Within ML-hybrid DFT (HSE06), Ge₃₀H₄₀S₂ [No. 2] is found to have a predicted bandgap of 2.64 eV.
Within an ML model of the study of adsorption in HSE06+D4 (starting from r2SCAN's structures), GaBSe₃ (101̄4) [No. 167] is found to have an adsorption energy of hydrogen from HSE06 with the D4 dispersion correction of 0.22 eV.